These calculated values have been blurred a little, so none is exact.

If you need the association energy (positive means attraction) for Y<sub>La</sub><sup>0</sup> + V<sub>O</sub><sup>+</sup> → (Y<sub>La</sub>-V<sub>O</sub>)<sup>+</sup> for the Y<sub>La</sub>–V<sub>O</sub> center in hexagonal lanthanum oxide, approximate PBE0 gives 0.00 eV.
In the case of the Ge<sub>Al</sub>–H<sub>i</sub> center in wurtzite aluminum nitride, the association energy (positive means attraction) for Ge<sub>Al</sub><sup>+</sup> + H<sub>i</sub><sup>+</sup> → (Ge<sub>Al</sub>-H<sub>i</sub>)<sup>2+</sup> from approximate DFT-HSE06 is -0.30 eV.
For O on P's site next to a vacancy of Ga in zinc-blende GaP (F-43m) (remark: v_Ga can rearrange into a lower defect), approximate DFT-r2SCAN gives the association energy (positive means attraction) for O<sub>P</sub><sup>+</sup> + V<sub>Ga</sub><sup>3-</sup> → (O<sub>P</sub>-V<sub>Ga</sub>)<sup>2-</sup> as 2.2 eV.
For Ti on Hf's site next to interstitial H in HfZrO4 (Pc, an ordered alloy), approximate DFT-HSE06 gives the association energy (positive means attraction) for Ti<sub>Hf</sub><sup>-</sup> + H<sub>i</sub><sup>+</sup> → (Ti<sub>Hf</sub>-H<sub>i</sub>)<sup>0</sup> as 0.2 eV.
According to approximate DFT-HSE06, the association energy (positive means attraction) for Fermi energy at the valence band edge for the Au<sub>Si</sub>–B<sub>Si</sub> center in diamond cubic silicon equals about 0.45 eV.
At the approximate DFT-HSE06 level, the association energy (positive means attraction) for Fermi energy at the conduction band edge for the As<sub>Ga</sub>–Zn<sub>Ga</sub> center in zinc-blende gallium arsenide (F-43m) is about 0.2 eV.
In approximate DFT-r2SCAN, the association energy (positive means attraction) for C<sub>O</sub><sup>-</sup> + P<sub>Si</sub><sup>+</sup> → (C<sub>O</sub>-P<sub>Si</sub>)<sup>0</sup> associated with the C<sub>O</sub>–P<sub>Si</sub> center in α-quartz silica (P3<sub>2</sub>21) is 2.5 eV.
[approximate DFT-r2SCAN] The association energy (positive means attraction) for N<sub>O</sub><sup>-</sup> + V<sub>O</sub><sup>2+</sup> → (N<sub>O</sub>-V<sub>O</sub>)<sup>+</sup> for the N<sub>O</sub>–V<sub>O</sub> center in bixbyite scandium oxide is 0.99 eV.
The value we adopt for the approximate DFT-HSE06 association energy (positive means attraction) for Li<sub>Ga</sub><sup>0</sup> + Ti<sub>Ga</sub><sup>+</sup> → (Li<sub>Ga</sub>-Ti<sub>Ga</sub>)<sup>+</sup> of the Li<sub>Ga</sub>–Ti<sub>Ga</sub> center in β-gallium oxide is 0.18 eV.
The predicted association energy (positive means attraction) for Fermi energy at the valence band edge for C on Si's site next to interstitial Ni in diamond cubic Si (Fd-3m), using approximate DFT-HSE06, is -0.07 eV.
Here the association energy (positive means attraction) for Fermi energy at the conduction band edge for F on C's site next to Ga on Si's site in 4H-SiC (P63mc) is given by approximate DFT-HSE06 as 1.00 eV.
For the association energy (positive means attraction) for V<sub>O</sub><sup>+</sup> + V<sub>O</sub><sup>+</sup> → (V<sub>O</sub>-V<sub>O</sub>)<sup>2+</sup> of the V<sub>O</sub>–V<sub>O</sub> center in ferroelectric orthorhombic hafnium oxide, approximate DFT-HSE06 yields about -0.1 eV.
